ML-r2SCAN+rVV10 with HSE06 band edges gives the LaCuO₃ (11-20)/BaF₂ (110) interface, coincidence cell 2 (remark: this method failed a lab check) an electron barrier height of 4.5 eV.
ML-r2SCAN+rVV10 with HSE06 band edges predicts that the PdTe (10-10)/PbS (100) interface (remark: this method failed a lab check) has an electron barrier height of 0.5 eV.
ML-r2SCAN+rVV10 with HSE06 band edges gives the In (110)/Ba₃GeO (010) interface (remark: this method failed a lab check) an electron barrier height of 0.5 eV.
ML-r2SCAN+rVV10 with HSE06 band edges gives the TiSi (110)/Ag₂O (110) interface (remark: this method failed a lab check) an electron barrier height of 0.0 eV.